Machine-learning estimates, not calculations

C (space group Fd-3m), defect pair of a C interstitial and N at an interstitial site (C_i–N_i) / ML-HSE / pair binding energy ((C_i-N_i)^+ from C_i^0 + N_i^+, isolated defects minus complex) 5.06 eV
monoclinic HfO2 (space group P21/c), defect pair of a Be atom occupying a Hf lattice site and a S atom occupying an O lattice site (Be_Hf–S_O) / ML-estimated HSE (remark: shallow levels aren't counted) / (0/2-) defect level above the top of the valence band 2.8 eV
Si, defect pair of a substitutional Ag atom and Cl at an interstitial site (Ag_Si–Cl_i) / ML-HSE / pair binding energy ((Ag_Si-Cl_i)^0 from Ag_Si^- + Cl_i^+, isolated defects minus complex) 1.28 eV
α-Al2O3 (space group R-3c), N on O's site next to interstitial Cr / surrogate HSE / pair binding energy ((N_O-Cr_i)^0 from N_O^- + Cr_i^+, isolated defects minus complex) 1.09 eV
Ge, defect pair of a substitutional Cl atom and a substitutional S atom (Cl_Ge–S_Ge) / surrogate HSE / pair binding energy (EF = Ev + Eg/2, isolated defects minus complex) 2.01 eV
β-Si3N4, defect pair of a Sn atom occupying a Si lattice site and a Zn atom occupying a Si lattice site (Sn_Si–Zn_Si) / ML-estimated HSE (remark: shallow levels aren't counted) / (2-/4-) defect level below the bottom of the conduction band 0.79 eV
2H-MoS2 (space group P63/mmc), I on S's site next to Sn on Mo's site / estimated HSE / pair binding energy (neutral pair from neutral constituents, isolated defects minus complex) 1.74 eV
hexagonal BN, defect pair of a Cd atom occupying a B lattice site and F at an interstitial site (Cd_B–F_i) / ML-predicted HSE (remark: shallow levels aren't counted) / (-/2-) defect level below the bottom of the conduction band 2.26 eV
ZnO, defect pair of an As atom occupying an O lattice site and a Ba atom occupying a Zn lattice site (As_O–Ba_Zn) / ML-estimated HSE (remark: shallow levels aren't counted) / (3+/2+) defect level above the top of the valence band 0.52 eV
monoclinic Ga2O3, defect pair of a Ba atom occupying a Ga lattice site and a Ti atom occupying a Ga lattice site (Ba_Ga–Ti_Ga) / ML-predicted HSE / pair binding energy ((Ba_Ga-Ti_Ga)^0 from Ba_Ga^- + Ti_Ga^+, isolated defects minus complex) 0.72 eV
ZrSiO4 (space group I41/amd), C on Si's site next to Mn on Si's site / ML-HSE / pair binding energy (EF = Ev + Eg/2, isolated defects minus complex) 0.47 eV
monoclinic ZrO2 (space group P21/c), Zn on Zr's site next to interstitial Be / ML-predicted HSE / pair binding energy (Fermi level at the host's own trapped hole's level, isolated defects minus complex) 0.41 eV
bulk 2H-WS2 (space group P63/mmc), Sb diffusing interstitially, q=+3 / surrogate r²SCAN / migration barrier 1.56 eV
zircon-type HfSiO4, defect pair of a Lu atom occupying a Hf lattice site and a Hf-site vacancy (Lu_Hf–V_Hf) / estimated HSE / pair binding energy ((Lu_Hf-V_Hf)^+ from Lu_Hf^- + V_Hf^2+, isolated defects minus complex) 0.42 eV
Cu2O (space group Pn-3m), defect pair of a Nb atom occupying a Cu lattice site and H at an interstitial site (Nb_Cu–H_i) / ML-estimated HSE / pair binding energy (neutral pair from neutral constituents, isolated defects minus complex) 1.19 eV
anatase TiO2, defect pair of a Ca atom occupying a Ti lattice site and a N atom occupying an O lattice site (Ca_Ti–N_O) / surrogate HSE / pair binding energy (neutral pair from neutral constituents, isolated defects minus complex) 2.71 eV
4H-SiC (space group P63mc), vacancy-assisted diffusion of substitutional Re on Si sites, q=+2 / ML-estimated HSE / migration barrier 5.74 eV
AlAs (space group F-43m), S migration by the interstitial mechanism, zinc-blende, charge +1 / estimated r²SCAN / migration barrier 1.18 eV
wurtzite GaN (space group P63mc), Mo on Ga's site next to Sn on Ga's site / ML-estimated HSE / pair binding energy ((Mo_Ga-Sn_Ga)^2+ from Mo_Ga^+ + Sn_Ga^+, isolated defects minus complex) -0.35 eV
cubic Y2O3 (space group Ia-3), defect pair of an As atom occupying an Y lattice site and a P atom occupying an O lattice site (As_Y–P_O) / surrogate HSE (remark: shallow levels aren't counted) / (3+/+) defect level above the top of the valence band 2.29 eV
GaP, Pd diffusing interstitially, q=+2 / ML-predicted r²SCAN / migration barrier 0.67 eV
c-In2O3, defect pair of a Na atom occupying an In lattice site and a Si atom occupying an In lattice site (Na_In–Si_In) / ML-predicted HSE / pair binding energy ((Na_In-Si_In)^- from Na_In^2- + Si_In^+, isolated defects minus complex) 1.17 eV
rhombohedral LaAlO3 (space group R-3c), Pt diffusing interstitially, q=0 / ML-HSE / migration barrier 1.48 eV
MgO, defect pair of an O-site vacancy and C at an interstitial site (V_O–C_i) / ML-HSE / pair binding energy ((V_O-C_i)^+ from V_O^+ + C_i^0, isolated defects minus complex) 2.46 eV